| Crystal | Symmetry | Method | Remark | Minimum lattice thermal conductivity [W/(m K)] |
|---|---|---|---|---|
| BeAl2Si2 | P-3m1 | ML-r2SCAN meta-GGA | probably metallic, and in good metals electrons carry most of the heat | 1.4 |